Task: estimate the ML-r2SCAN+rVV10 with HSE06 band edges result for hexagonal Re (10-10) on a trigonal CaMg2Sb2 (0001) substrate (remark: this method failed a lab check).
Answer: ΦBn 0.43 eV

Q: What does ML-r2SCAN+rVV10 with HSE06 band edges give for Fm-3m Al(100) on P6322 BaAl2O4(0001) (remark: this method failed a lab check)?
A: The ΦBn is 1.08 eV.

Task: estimate the ML-r2SCAN+rVV10 with HSE06 band edges result for hexagonal LaCu2 (10-11) on an orthorhombic Pb3O4 (100) substrate (remark: this method failed a lab check).
Answer: ΦBn -0.11 eV

Task: estimate the ML-r2SCAN+rVV10 with HSE06 band edges result for Fm-3m NdTe(100) on P2/c GdTaO4(010) (remark: this method failed a lab check; 4f levels left out).
Answer: ΦBn 0.46 eV

Task: estimate the ML-r2SCAN+rVV10 with HSE06 band edges result for tetragonal Mo5Ge3 (110) on a cubic RbBr (100) substrate (remark: this method failed a lab check).
Answer: ΦBn 1.55 eV

Task: estimate the ML-r2SCAN+rVV10 with HSE06 band edges result for orthorhombic Pd7Se4 (010) on a hexagonal CaTa4O11 (11-20) substrate (remark: this method failed a lab check).
Answer: ΦBn 1.98 eV

Q: What does ML-r2SCAN+rVV10 with HSE06 band edges give for cubic Laves phase YPt2 (111) on a cubic PbTe (100) substrate (remark: this method failed a lab check)?
A: The ΦBn is -0.15 eV.

Q: What does ML-r2SCAN+rVV10 with HSE06 band edges give for rhombohedral Sb (0001) on a hexagonal Mg3BN3 (10-10) substrate (remark: this method failed a lab check)?
A: The ΦBn is 1.19 eV.

Task: estimate the ML-r2SCAN+rVV10 with HSE06 band edges result for hexagonal Cd (10-11) on an orthorhombic Zn2SnO4 (010) [spinel (110)] substrate (remark: this method failed a lab check).
Answer: ΦBn 0.31 eV

Q: What does ML-r2SCAN+rVV10 with HSE06 band edges give for Fm-3m Ir(111) on P63mc BeO(10-10) (remark: this method failed a lab check)?
A: The ΦBn is 5.50 eV.

Q: What does ML-r2SCAN+rVV10 with HSE06 band edges give for marcasite-type CuSe2 (010) on a cubic BaO (100) substrate (remark: this method failed a lab check)?
A: The ΦBn is 2.58 eV.

Task: estimate the ML-r2SCAN+rVV10 with HSE06 band edges result for cubic Fe4N (100) on a trigonal Pd3P2S8 (0001) substrate (remark: this method failed a lab check).
Answer: ΦBn 1.07 eV

Q: What does ML-r2SCAN+rVV10 with HSE06 band edges give for orthorhombic Fe3Al2Si4 (001) on an orthorhombic AlTaO4 (010) substrate (remark: this method failed a lab check)?
A: The ΦBn is 0.51 eV.

Q: What does ML-r2SCAN+rVV10 with HSE06 band edges give for Fm-3m ThP(100) on R-3m Bi2Te2Se(0001) (remark: this method failed a lab check)?
A: The ΦBn is -0.96 eV.

Q: What does ML-r2SCAN+rVV10 with HSE06 band edges give for C2/m TaSb2(10-1) on P-3m1 Er2O2Se(01-11) (remark: this method failed a lab check; 4f levels left out)?
A: The ΦBn is 1.92 eV.

Task: estimate the ML-r2SCAN+rVV10 with HSE06 band edges result for C49 ZrSi2 (010) on an orthorhombic YBO3 (100) substrate (remark: this method failed a lab check).
Answer: ΦBn 2.33 eV

Q: What does ML-r2SCAN+rVV10 with HSE06 band edges give for cubic ScS (100) on a tetragonal ZnF2 (100) substrate (remark: this method failed a lab check)?
A: The ΦBn is 0.37 eV.

Q: What does ML-r2SCAN+rVV10 with HSE06 band edges give for hexagonal Cr2AlC (0001) on a SiO2 (110) (I-42d) substrate (remark: this method failed a lab check)?
A: The ΦBn is 2.91 eV.

Q: What does ML-r2SCAN+rVV10 with HSE06 band edges give for tetragonal CuAu (001) on a skutterudite IrAs3 (110) substrate, lattice match 3 (remark: this method failed a lab check)?
A: The ΦBn is 1.06 eV.

Q: What does ML-r2SCAN+rVV10 with HSE06 band edges give for Fm-3m Rh(100) on P63/mmc BaAgSb(10-12) (remark: this method failed a lab check)?
A: The ΦBn is 0.39 eV.

Q: What does ML-r2SCAN+rVV10 with HSE06 band edges give for Fm-3m TiC(100) on I41/a BaAu2O4(100) (remark: this method failed a lab check)?
A: The ΦBn is 1.20 eV.

Q: What does ML-r2SCAN+rVV10 with HSE06 band edges give for face-centered cubic Ag (100) on a cubic Ar (110) substrate (remark: this method failed a lab check)?
A: The ΦBn is 3.36 eV.

Task: estimate the ML-r2SCAN+rVV10 with HSE06 band edges result for cubic SrTl (111) on an orthorhombic AlInN2 (010) [wurtzite (10-10)] substrate (remark: this method failed a lab check).
Answer: ΦBn 0.94 eV

Task: estimate the ML-r2SCAN+rVV10 with HSE06 band edges result for P21/c MoO2(010) on I-42d AgGaTe2(110) (remark: this method failed a lab check).
Answer: ΦBn 0.75 eV

Q: What does ML-r2SCAN+rVV10 with HSE06 band edges give for TaN (10-11) (P-62m) on an α-Cr2O3 (01-12) substrate (remark: this method failed a lab check)?
A: The ΦBn is 1.58 eV.

Q: What does ML-r2SCAN+rVV10 with HSE06 band edges give for Fm-3m La(111) on I-42m Zr3SiO8(101) (remark: this method failed a lab check)?
A: The ΦBn is 0.90 eV.

Task: estimate the ML-r2SCAN+rVV10 with HSE06 band edges result for orthorhombic NbB (001) on a SiO2 (001) (P4_12_12) substrate (remark: this method failed a lab check).
Answer: ΦBn 3.07 eV

Task: estimate the ML-r2SCAN+rVV10 with HSE06 band edges result for tetragonal Pd4Se (001) on a tetragonal Ba4Sb2O (001) substrate (remark: this method failed a lab check).
Answer: ΦBn 0.52 eV

Q: What does ML-r2SCAN+rVV10 with HSE06 band edges give for fcc Au (111) on a hexagonal Na3Sb (0001) substrate (remark: this method failed a lab check)?
A: The ΦBn is 0.18 eV.

Task: estimate the ML-r2SCAN+rVV10 with HSE06 band edges result for Im-3m Nb(110) on Pmc21 ScAlN2(010) [wurtzite (10-10)], fit 4 (remark: this method failed a lab check).
Answer: ΦBn 1.59 eV

Q: What does ML-r2SCAN+rVV10 with HSE06 band edges give for orthorhombic Hf3AlN (010) on a cubic PbS (100) substrate (remark: this method failed a lab check)?
A: The ΦBn is 0.13 eV.

Q: What does ML-r2SCAN+rVV10 with HSE06 band edges give for orthorhombic Co2Si (101) on a spinel MgIn2S4 (100) substrate (remark: this method failed a lab check)?
A: The ΦBn is 0.42 eV.